Estimates, from a fitted model

# ML-estimated formation enthalpy [eV/atom]; ML-estimated thermal conductivity [W/(m K)]; ML-estimated Debye temperature [kelvin]; ML-estimated bulk modulus [GPa]
Ag3GaTe2 -0.22 0.356 156 46.8
Cu0.5Zn0.5GeO3 (Pmma, orthorhombic) -1.68 4.79 402 73
WCl4 -0.94 3.70 163 19.0
Pd13Y -0.21 41.8 278 177
Si0.54Sn0.46O2 -2.54 14.4 539 104
Ca2TaGaS6 -1.57 1.09 286 53
MnAs2 -0.27 4.77 352 68
NiSb3 -0.17 21.3 239 88
Ba3Ca3Tb2Si6O21 -3.48 1.65 456 97
Cd(HSe)2 -0.28 2.12 160 17.7
Ru3Ge2 -0.21 5.5 351 217
PtAuI4Cl3 -0.33 0.78 123 18.3
Tl0.45Cu1.35Se -0.22 2.27 161 43.1
V2B5 -0.66 70 1110 245
Te5Pb3 -0.25 1.77 150 36.9
CRu3 0.07 20.4 452 309
CaH4Cl2S2 -1.00 1.66 241 17.5
S0.4O0.6Ge2 -0.54 3.76 256 31.3
CsH3F4 -2.04 1.15 179 11.3
K3Rb2SmCCl12 -1.97 0.452 173 14.5
CoBi 0.10 15.9 244 107
Sr2.8Ho0.03F0.2 (Fm-3m, cubic) -0.32 2.80 138 12.7
ZrAg2O3 -1.91 1.54 283 114
CaW2 0.21 26.3 265 146
YCu3 -0.21 30.1 266 90
Na2Nd2B2TeO10 -2.68 1.78 435 105
Li2ReCl6 -1.38 1.34 208 21.6
Nd2CoO4 (I4/mmm, tetragonal) -3.00 3.05 389 141
BaHf2Br10 -1.85 0.477 123 14.1
Sr3Al8Fe2O18 -3.16 3.00 502 109
P0.7B0.3 -0.32 23.5 626 88
MgSi2 (Pnma, orthorhombic) -0.07 9.2 461 62